Co$_{2}$AlSn (space group Fm$\bar{3}$m), (331)-oriented surface; ML-BEEF-vdW, on RPBE's structures; adsorption energy of O by BEEF-vdW -0.64 eV